Machine-learning estimates, not calculations

1. HfZrO4 (HZO) (space group No. 7), N-vacancy pair (N_O–Va_Hf), ordered alloy phase: surrogate HSE06 hybrid DFT (remark: shallow levels aren't counted) (-/2-) level relative to the valence band maximum 2.91 eV
2. 4H-silicon carbide (space group No. 186), N-Co pair (N_C–Co_i): ML-estimated HSE06 hybrid DFT (remark: shallow levels aren't counted) (2+/+) level relative to the valence band maximum 1.77 eV
3. α-Al2O3 (space group R-3c), interstitial Co next to interstitial vanadium (V, which isn't a vacancy): ML-estimated HSE06 hybrid DFT (remark: shallow levels aren't counted) (+/0) level relative to the valence band maximum 6.35 eV
4. tetragonal SrTiO3 (space group I4/mcm), Li on Ti's site next to S on O's site: ML-predicted HSE06 hybrid DFT (remark: shallow levels aren't counted) (3+/+) level relative to the valence band maximum 1.38 eV
5. monoclinic zirconia (space group No. 14), Al-Na pair (Al_Zr–Na_i): ML-estimated HSE06 hybrid DFT (remark: shallow levels aren't counted) (+/0) level relative to the valence band maximum 0.7 eV
6. beta-gallium oxide, F-Mn pair (F_i–Mn_i): surrogate HSE06 hybrid DFT (remark: shallow levels aren't counted) (2+/+) level relative to the valence band maximum 1.54 eV
7. monoclinic HfO2 (space group P21/c), interstitial Co next to interstitial H: estimated HSE06 hybrid DFT (remark: shallow levels aren't counted) (0/-) level relative to the valence band maximum 4.49 eV
8. Cu2O (space group Pn-3m), Si on O's site next to interstitial H: surrogate HSE06 hybrid DFT (remark: shallow levels aren't counted) (+/0) level relative to the valence band maximum 0.97 eV
9. α-quartz germanium dioxide (space group No. 152), S-vacancy pair (S_O–Va_Ge): ML-predicted HSE06 hybrid DFT (remark: shallow levels aren't counted) (+/0) level relative to the valence band maximum 2.85 eV
10. C (carbon) (space group No. 227), Cl-Sn pair (Cl_C–Sn_C): surrogate HSE06 hybrid DFT (remark: shallow levels aren't counted) (0/-) level relative to the valence band maximum 3.59 eV
11. ZrSiO4 (space group I41/amd), S on O's site next to Ta on Zr's site: ML-HSE06 hybrid DFT (remark: shallow levels aren't counted) (+/0) level relative to the valence band maximum 4.87 eV
12. diamond cubic Si (space group Fd-3m), As on Si's site next to Mn on Si's site: estimated HSE06 hybrid DFT (remark: shallow levels aren't counted) (+/0) level relative to the valence band maximum 0.53 eV
13. α-quartz silica (space group No. 154), N-Na pair (N_O–Na_Si): ML-predicted HSE06 hybrid DFT (remark: shallow levels aren't counted) (+/0) level relative to the valence band maximum 1.92 eV
14. 2H-tungsten diselenide, Zr-Ni pair (Zr_W–Ni_i): surrogate HSE06 hybrid DFT (remark: shallow levels aren't counted) (0/-) level relative to the valence band maximum 0.32 eV
15. cubic boron nitride, Hf-Hf pair (Hf_B–Hf_B): estimated HSE06 hybrid DFT (remark: shallow levels aren't counted) (0/-) level relative to the valence band maximum 5.27 eV
16. AlAs (aluminum arsenide), Nb-Sn pair (Nb_Al–Sn_Al): ML-estimated HSE06 hybrid DFT (remark: shallow levels aren't counted) (2+/+) level relative to the valence band maximum 0.78 eV